Hf₇VN₈ [Fm3̄m] / ML-r2SCAN / universal anisotropy factor A_U: 0.20